Surrogate-model predictions for possibly hypothetical materials (not simulated directly)

ML-DFT-r2SCAN run on YGaSe3 (space group No. 36) finished: electronic permittivity by r2SCAN = 6.29
ML-DFT-HSE06 run on melt-quenched amorphous 80SiO2-6.7Al2O3-8.9TiO2-4.4Sc2O3 (mol%) (remark: a learned potential made the glass) finished: predicted gap with tail states = 4.86 eV
ML-DFT-r2SCAN run on Li2CaSiS4 (space group I-42m) finished: static permittivity = 10.9
ML-r2SCAN+rVV10 run on melt-quenched amorphous 43.5SnO2-33.2ZrO2-19.7ZnO-3.6In2O3 (mol%) (remark: a learned potential made the glass) finished: density = 6.08 g/cm³
ML-r2SCAN+rVV10 run on CuZn(110) on TiO2(100) (rutile structure) (remark: this method failed a lab check) finished: work of separation = 0.62 J/m²
ML-r2SCAN+rVV10 with HSE06 band edges run on NiAl(110)/1L HfSe2 junction (remark: this method failed a lab check) finished: electron barrier = 0.24 eV
ML-DFT-r2SCAN run on LaHfCr4S9 (space group No. 71) (remark: without LO-TO splitting) finished: top optical phonon = 384 cm⁻¹
an ML model of a dielectric-dependent hybrid + SOC run on BiGaO3/PbZr0.25Ge0.75O3 on Ba0.5Sr0.5TiO3(001) (remark: this method failed a lab check) finished: electron barrier from the first layer into the second = -0.02 eV
ML-r2SCAN+rVV10 with HSE06 band edges run on hexagonal Si3N4(0001)/SrTiO3(100) heterojunction finished: valence offset (film less substrate) = 1.60 eV
ML-DFT-r2SCAN run on Ta5V24 (space group I-43m) finished: energy of formation = 0.01 eV per atom
ML-r2SCAN+rVV10 with HSE06 band edges run on Ag(110)/1L α-In2Se3 (tetrahedral In down) junction (remark: this method failed a lab check) finished: electron barrier = 0.11 eV
ML-DFT-r2SCAN run on Ni2PdTe6 (space group No. 7) finished: energy of formation = -0.23 eV per atom
ML-r2SCAN+rVV10 run on Mg20H40N4Nb2 (space group No. 2) finished: bulk modulus = 40.9 GPa
ML-DFT-r2SCAN run on amorphous SiO2/HfO2 stack with an oxide layer whose cations are 75% promethium and 25% scandium (remark: a learned potential made the glass; this method failed a lab check; the HfO2 is largely crystalline) finished: threshold shift = -0.469 V
ML-HSE06, on the structure from r2SCAN+rVV10 run on ordered MgTe0.6Se0.4 (space group No. 119) finished: electronic permittivity in HSE06 = 4.73
ML-DFT-r2SCAN run on (1-21) TaVSn2O9 surface (space group No. 1) finished: ionization potential = 7.58 eV
ML-DFT-r2SCAN run on crystalline Ru3Nb/SiO2 interface (remark: a learned potential made the glass) finished: unrelaxed work of separation = 1.50 J/m²
ML-DFT-HSE06 run on Ta2O5 (space group Pmmn), W on Ta's site (remark: further charges may be stable) finished: transition level above valence band (+1/0) = 3.18 eV
ML-DFT-HSE06 run on Rb2Co(WO4)2·6H2O (space group P21/c) finished: predicted band gap = 4.41 eV
ML-DFT-r2SCAN run on BiMg8Te15 (space group Pmm2) finished: shear modulus = 15.1 GPa
ML-DFT-HSE06 run on ScNbWC3 (space group No. 156) finished: predicted band gap = 0.00 eV
ML-r2SCAN+rVV10 with HSE06 band edges run on ZnTe(110)/CaCN2(11-20) heterojunction, fit 2 finished: valence offset (film less substrate) = 1.38 eV
ML-HSE06 + SOC run on interface of Ge0.1875Si0.8125 with Ge0.53125Si0.46875, (110) orientation, at the in-plane lattice constant of Ge (remark: this method failed a lab check) finished: electron barrier from the first layer into the second = 0.22 eV
ML-HSE06 + SOC run on interface of Al0.875Ga0.125As0.8125P0.1875 with In0.25Al0.5625Ga0.1875As, (001) orientation, at the in-plane lattice constant of InP (remark: this method failed a lab check) finished: hole barrier from the first layer into the second = -0.12 eV
ML-DD-RSH-CAM run on Ge4Se9 (space group No. 29), As_Se defect (remark: further charges may be stable) finished: transition level above valence band (0/-1) = 1.86 eV
ML-DFT-r2SCAN run on (100) WFeBi surface (space group No. 62) finished: surface energy = 0.14 J/m²
ML-r2SCAN+rVV10 run on La4IrTeS2 (space group No. 10) finished: energy of formation = -1.85 eV per atom
ML-r2SCAN+rVV10 run on InGaGe2O (space group No. 160) finished: shear modulus = 38.1 GPa
ML-DFT-HSE06 run on Cs4Y7Cr2AuSe11 (space group No. 107) finished: predicted band gap = 0.00 eV
ML-DFT-r2SCAN run on CrB2 on In2AsP(110) finished: interface energy = 1.67 J/m²
ML-r2SCAN+rVV10 with HSE06 band edges run on Ir(001) on KMgF3(110) (cubic perovskite structure) finished: electron barrier = 4.10 eV
ML-r2SCAN with HSE06 band edges run on CdS (space group No. 216), Al_Cd defect, growth conditions most conducive to defect formation (remark: further charges may be stable) finished: formation energy with Fermi level in mid gap = -0.70 eV